Properties predicted by machine learning for known or invented materials (not first-principles results)

[ML-r2SCAN] Ra3Sc4O9 (space group P63/mmc) (remark: without LO-TO splitting): ω_max(Γ) = 722 cm⁻¹